Output of a DFT surrogate for known or invented materials (not calculations)

amorphous Zr52Si48 oxide
functional: ML-r2SCAN with HSE06's shift
remark: a learned potential made the glass; this method failed a lab check
estimated Tauc gap: 5.52 eV

In2AgSbS2 (I-4m2, No. 119), (112) surface
functional: ML-DFT-r2SCAN
ionization potential: 5.22 eV

Pm-3m LaAlO3(100) on R-3m Sr2NBr(10-14)
functional: ML-r2SCAN+rVV10 with HSE06 band edges
valence offset (film less substrate): -2.06 eV

a-Hf0.88La0.08Zr0.04O1.96
functional: ML-r2SCAN+rVV10
remark: a learned potential made the glass
density: 9.06 g/cm³

HfS2(0001) (P-3m1) on a CaPtF6(01-12) (R-3) substrate
functional: ML-r2SCAN+rVV10
remark: this method failed a lab check
work of separation: 0.23 J/m²

In0.1875Ga0.8125Sb–In0.125Ga0.875As0.3125Sb0.6875 heterointerface, coherently strained to (001)-oriented GaP0.3125Sb0.6875
functional: ML-HSE06 + SOC
remark: this method failed a lab check
hole barrier from the first layer into the second: 0.29 eV

PbGeS3 (Pnma, No. 62)
functional: ML-r2SCAN+rVV10
formation energy: -0.49 eV per atom

BeSi2Ag2SeS4 (Immm, No. 71)
functional: ML-DD-r2SCANH with spin-orbit coupling
estimated band gap: 2.67 eV

V4Bi2O13 (Cmc2_1, No. 36), (100) surface
functional: ML-DFT-r2SCAN
ionization potential: 8.08 eV

Ba2CsGe7Sb13 (P4_2/m, No. 84)
functional: ML-DFT-HSE06
estimated band gap: 0.76 eV

CaSbF5 (Pbcm), (110) surface
functional: ML-DFT-r2SCAN
surface energy: 0.35 J/m²

Y10In7N17 (R3m)
functional: ML-DFT-r2SCAN
estimated band gap: 0.75 eV